At the ML-r2SCAN+U level, the triclinic TiCu2SiAg4O8 (-213) surface (#2) shows an ionisation energy of 5.84 eV.
At the ML-r2SCAN meta-GGA level, tetragonal U4ZnIn3 (#123) shows a plasma frequency ωp of 2.62 eV.
At the ML-r2SCAN meta-GGA level, monoclinic LiY3Sn2O8F2 (#15) shows an ε_inf of 3.52.
At the ML-r2SCAN+rVV10 level, the LaPO4(010) (monazite type)–Pt3Sn(111) interface (remark: this method failed a lab check) shows a separation work of 0.61 J m⁻².
According to ML-r2SCAN meta-GGA, tetragonal PdMo2Sc2 (#127) has a formation energy from the elements of -0.23 eV per atom.
According to ML-r2SCAN with HSE06 band edges, Li on Pu's site in LiPuMo3O8 (P3m1) (in the growth that favours it most) (remark: further charges may be stable) has a formation energy ΔEf with the Fermi level at the center of the bandgap of 1.44 eV.
According to ML-r2SCAN meta-GGA, orthorhombic PbTiO4 (#29) has a formation energy from the elements of -2.14 eV per atom.
At the ML-r2SCAN meta-GGA level, LiYSnWO6 (P21) shows an incompressibility of 70 GPa.
According to ML-r2SCAN+rVV10, amorphous zinc tin indium oxide (Sn/(Zn+Sn+In) = 0.3, In/(Zn+Sn+In) = 0.27) (remark: a learned potential made the glass) has a formation energy relative to the pure elements of -1.69 eV per atom.
At the ML-r2SCAN meta-GGA level, hexagonal Zr3Ge4Ru2O18 (#193) shows an ε_inf of 5.28.
At the ML-r2SCAN meta-GGA level, rhombohedral SrLa3Ga8Co12Cu4Au4 (#160) shows a plasma frequency ωp of 2.56 eV.
At the ML-DD-RSH-CAM level, the point defect Mo_Sr in orthorhombic SrV2O5 (#66) (remark: further charges may be stable) shows a (+1/0) donor level above the valence band of 3.60 eV.
At the ML-r2SCAN meta-GGA level, cubic ThV53 (#221) shows an incompressibility of 157 GPa.
According to ML-r2SCAN with HSE06's shift, amorphous Zr95La5 oxynitride with 24% N (remark: a learned potential made the glass; this method failed a lab check) has a predicted optical band gap (Tauc) of 3.50 eV.
At the ML-r2SCAN meta-GGA level, Ag2AuAsS4 (I-4) (remark: without LO-TO splitting) shows a highest-frequency Γ mode without LO–TO splitting of 357 1/cm.
According to ML-r2SCAN+rVV10, Cu(111) grown on InGa3N4(010) [wurtzite (11-20)] (remark: this method failed a lab check) has an ideal work of separation (W_sep) of 1.93 J m⁻².
According to ML-r2SCAN+rVV10, Pnnm RuSb2(110) on P21/m Ta2Se3(10-1) (remark: this method failed a lab check) has an ideal work of separation (W_sep) of 0.53 J m⁻².
According to ML-r2SCAN+rVV10, the MgCl2 homobilayer (remark: this method failed a lab check) has a work of adhesion (Wad) of 0.168 J m⁻².
At the ML-r2SCAN meta-GGA level, monoclinic SrBe2Se3 (#9) (remark: without LO-TO splitting) shows a highest-frequency Γ mode without LO–TO splitting of 557 1/cm.
According to ML-HSE06 + spin-orbit coupling, the InAlN (In content 37.5%)–MgZnO (Mg content 25%) heterointerface on a (10−10) Al0.125Ga0.875N substrate (remark: this method failed a lab check) has a CBO (Mg0.25Zn0.75O relative to In0.375Al0.625N) of 0.33 eV.
At the ML-r2SCAN meta-GGA level, the monoclinic Ba6Au3P (011) surface (#14) shows a work function of 2.36 eV.
According to ML-r2SCAN meta-GGA, amorphous Si46Sr36La18 oxynitride with 7% N (remark: a learned potential made the glass) has an energy of formation (E_form) of -3.13 eV per atom.
According to ML-r2SCAN+rVV10 with HSE06 band edges, Pnma SnS(100) on Immm Rb2PtSe2(011), fit 2 has a VBO (SnS relative to Rb2PtSe2) of -0.29 eV.
According to ML-r2SCAN meta-GGA, hexagonal TiOs6P4 (#187) has a plasma frequency ωp of 2.77 eV.